Estimates from a network trained on simulations for known or invented materials (not first-principles results):

With ML-DFT (r2SCAN), we obtain for TaNbB4 in Immm a plasma frequency of 8.1 eV. With ML-DFT (r2SCAN), we obtain for a neutral O vacancy (V_O) in BiAgOTe in P4/nmm (O-rich chemical potentials) a formation energy of 3.3 eV. Calculations on Ni3Ge on CdSe(0001) with ML-DFT (r2SCAN) yield an interface energy of 1.1 J/m². With ML-HSE06 + spin-orbit coupling, we obtain for the junction between In0.375Ga0.625Sb and In0.0625Al0.9375Sb, pseudomorphic on GaSb(001) (remark: this method failed a lab check) a hole barrier from the first layer into the second of 0.5 eV. With ML-hybrid DFT (HSE06), we obtain for amorphous Te0.5Ge0.39As0.11 (remark: a learned potential made the glass) an estimated gap without tail states of 1.3 eV. With ML-DFT (r2SCAN), we obtain for amorphous Fe0.43B0.38Ni0.19 (remark: a learned potential made the glass) a formation energy of -0.1 eV/atom. With ML-DFT (r2SCAN), we obtain for Te3Ru2Ni in P4/mmm a shear modulus of 39 GPa. With ML-r2SCAN+rVV10, we obtain for monolayer ZrS2 on TiSe2 a unrelaxed work of separation of 0.3 J/m².